Estimates, from a fitted model

# ML-estimated average atomic volume [Å³]; ML-estimated Debye temperature θ_D [kelvins]; ML-estimated heat conductivity [W/(m K)]; ML-estimated melting point [kelvin]; ML-estimated Young's modulus E [gigapascals]
FeV₂Cs₂BaO₈ (P3̄m1, #164) | 17.73 288 1.4 1452 64
CuSrHf4N4 | 13.87 397 18 2511 264
Ag₅S₃ | 19.21 176 0.41 1022 40.8
MnH₈Cl₃C₄O | 12.49 253 1.6 409 16.3
Sn₁₂Gd₃As₂H₂₄S₈ | 17.13 215 1.5 634 33.8
Pb3AlF9(H2S) | 14.19 224 0.70 770 45.8
Rh₄As₃ | 15.11 302 8 1459 173
MnScRb₂F₇ | 15.81 362 1.7 1216 77
Ta₂Sr₂CeN₆ | 14.79 388 2.9 2015 206
Ba₂RbC₁₅ | 13.39 409 34 2143 154
K3Ag3Nb2Se8 | 28.8 152 0.69 996 23.9
VRb₂KO₄ | 19.32 243 1.0 1191 32.1
YbGe | 22.5 237 14 1538 94
FePOs₂Se₄S₃ | 20.3 241 3.1 1179 75
HSrIO | 22.4 179 1.8 966 31.0
SnMn₂Ti | 15.67 356 9 1503 147